Machine-learning estimates, not calculations

tetragonal WSi2(001) grown on hexagonal Zr(10-10) was studied in ML-estimated r2SCAN+rVV10, where its W_sep equals 4.5 J/m².